ML estimates for materials that may not exist (not first-principles results):

ML-r2SCAN+rVV10 predicts that C₁₀H₁₂INO₆S [R3] has an effective mass of electrons of 7.1 m_0.
ML-hybrid DFT (HSE06) gives RhMnS₄ [P2₁/c] an effective mass of electrons of 0.88 m_0.
ML-DFT (r2SCAN) gives InBN₂ [P1̄] an effective mass of electrons of 0.37 m_0.
ML-DFT (r2SCAN) gives Na₂AsF₅ [Cmcm] an effective mass of electrons of 1.70 m_0.
ML-r2SCAN+rVV10 predicts that SrHPb₂I₆ [C2/m] has an effective mass of electrons of 0.84 m_0.
ML-HSE06 with spin-orbit coupling where it matters, over all directions predicts that Ba2InAsTe2 [Pnma] has an effective mass of electrons of 0.32 m_0.
ML-HSE06 with spin-orbit coupling where it matters, over all directions predicts that Al5IrSi3O15 [P21/m] (carriers: electrons) has an effective mass of electrons of 1.25 m_0.
ML-DFT (r2SCAN) predicts that Ni₂MnGe₃S₆ [P2₁/c] has an effective mass of electrons of 1.73 m_0.
ML-DFT (r2SCAN) predicts that V₃Hf₄Cs₂As₃O₂₄ [R3̄c] has an effective mass of electrons of 6.9 m_0.
ML-DFT (r2SCAN) gives V₂₄Bi₇AsO₇₂ [C2] an effective mass of electrons of 7.0 m_0.
ML-DFT (r2SCAN) gives Li3Sc3ZrS8 [R-3m] an effective mass of electrons of 0.67 m_0.
ML-r2SCAN+rVV10 gives Ca3Te2Pb3Se2Br4 [P2/c] an effective mass of electrons of 0.35 m_0.